At the ML-r²SCAN+U level, FeMnO(AsO4) (Pnma, No. 62) shows an energy separation to the next conduction band of the same spin of 0.0 eV.